## (10-13) Pt3NiSb4 surface (No. 164)
ML-r²SCAN results
E_vac − EF: 4.70 eV

## (113) HfPd2Ge3 surface (No. 63)
ML-r²SCAN results
E_vac − EF: 4.52 eV